Surrogate-model predictions for materials that may not exist.

| formula | space group | case | method | 90% quantile of the κ_L-weighted phonon frequency distribution [cm-1] |
|---|---|---|---|---|
| CoO7P2V | C2, no. 5 | 300 K | ML-r2SCAN+U | 283 |
| AsO3Y | P2/c, no. 13 | 300 K | ML-r2SCAN+rVV10 | 167 |
| RaBa4O5 | P63/mmc | at 300 K | ML-r²SCAN | 213 |
| LiCrB2O5(OH) | P-1 | at 300 K | ML-r2SCAN+U | 278 |
| Hf3TiO8 | I-42m | at 300 K | ML-r²SCAN | 450 |
| dysprosium nickel gallium selenide (Dy3NiGaSe7) | P63, no. 173 | 300 K | ML-r²SCAN | 77 |
| Ba3InSbO7 | I4mm | at 300 K | ML-r2SCAN+U | 263 |
| Ag2BeSiTe4 | I-4, no. 82 | 300 K | ML-r2SCAN+rVV10 | 78 |